At the ML-DFT (r2SCAN) level, a neutral Al vacancy in YNi8Al4 (space group I4/mmm) (Al-rich) shows a ΔE_f of 2.79 eV.